Rough figures, taken from calculations and perturbed at random

approximate HSE06 run on HfO2 (Pca21), Al on Hf's site next to Zr on Hf's site (remark: the host may rearrange around Al_Hf(+1)) finished: pairing energy (positive = bound) for Al_Hf^+ + Zr_Hf^0 -> (Al_Hf–Zr_Hf)^+ = 0.29 eV